Estimates from a network trained on simulations (not first-principles results).

Crystal  Symmetry  Theory  Long-wavelength birefringence
Np3Zn2Ag5Br6Cl15  R-3m  ML-r2SCAN+rVV10 shifted to the HSE06 gap  0.088
C₇F₇CoNO₆  C2/c, no. 15  ML-r2SCAN+rVV10 shifted to the HSE06 gap  0.191